# Values estimated by a neural network for known or invented materials

We ran ML-r²SCAN on Sr$_{5}$Al$_{2}$Si$_{3}$O$_{14}$ (010) [C2/c, No. 15] (from the bulk band edges) and found that its ionization energy is 4.4 eV. We ran an ML model of a dielectric-dependent hybrid + SOC on the β-AlIn$_{0.25}$Ga$_{0.75}$O$_{3}$/β-Al$_{1.5}$Ga$_{0.5}$O$_{3}$ interface, strained to β-Al$_{2}$O$_{3}$ (010) (remark: this method failed a lab check) and found that its valence band offset E$_{v}$(first layer) − E$_{v}$(second layer) is 0.1 eV. When non-crystalline BSiON (41 at.% B, 1.7 at.% Si, 41.8 at.% O and 15.5 at.% N) is calculated with ML-r2SCAN+rVV10 (remark: a learned potential made the glass), the formation energy E$_{f}$ is -2.1 eV/atom. When ZrSnO3 [Cmc21] is calculated with ML-HSE06 (remark: without LO-TO splitting), the maximum zone-center phonon frequency (no LO-TO splitting) is 718 cm-1. We ran ML-r²SCAN on Ga in hcp Co at 550 K and found that its free energy of grain boundary segregation is -0.2 eV. When Mn on Sn's site in MgSn2O5 [Cmcm] is calculated with an ML model of the study of a defect (r2SCAN, against HSE06's band edges, with one trapped carrier's self-interaction removed) (remark: further charges may be stable), the ΔH$_{f}$ of the defect at E$_{F}$ = E$_{VBM}$ + E$_{g}$/2 in its most favorable growth limit is 0.6 eV. When Te in Cu at 400 K is calculated with ML-r²SCAN, the free energy of grain boundary segregation is -1.0 eV. We ran ML-r²SCAN on a dilute Sc solute in Nb [Im-3m] and found that its enthalpy of solution from the pure element is 0.6 eV. We ran ML-r²SCAN on amorphous SiO2/HfO2 with an oxide layer of 50% Nd and 50% W (remark: a learned potential made the glass; this method failed a lab check; the HfO2 is largely crystalline) and found that its change in threshold voltage is -0.35 V. When a Hf$_{2}$Au contact to 4H-SiC(000$\bar{1}$) is calculated with ML-r2SCAN with HSE06 band edges (remark: this method failed a lab check), the E$_{c}$ − E$_{F}$ at the interface is 1.1 eV. We ran ML-r²SCAN on Pt$_{3}$Ga$_{2}$ [R$\bar{3}$, No. 148] and found that its r2SCAN plasma frequency is 3.7 eV. When the (001) surface of Ni3Al [Pmmn] is calculated with an ML model of the study of adsorption in HSE06+D4 (starting from r2SCAN's structures), the adsorption energy E$_{ads}$ of CO calculated using HSE06 with the D4 dispersion correction is -2.2 eV. When substitutional Os on the Ga site in Ga$_{3}$AlP$_{4}$ [P$\bar{4}$3m, No. 215] (at the allowed chemical potentials that minimize its formation energy) is calculated with ML-r2SCAN with HSE06 band edges (remark: further charges may be stable), the ΔH$_{f}$ (E$_{F}$ = E$_{VBM}$ + E$_{g}$/2) is 2.7 eV. We ran ML-r2SCAN+rVV10 on Al$_{5}$CuMo$_{6}$Se$_{4}$S$_{16}$ [Cmcm, No. 63] and found that its ΔH$_{f}$ is -1.0 eV/atom. When LaRhBi2 [P4/nmm] is calculated with ML-LDA, the shear modulus μ is 31 GPa. We ran ML-r2SCAN+rVV10 on amorphous B59Al30Y11 oxynitride with 26% N (remark: a learned potential made the glass) and found that its formation energy E$_{f}$ is -2.4 eV/atom.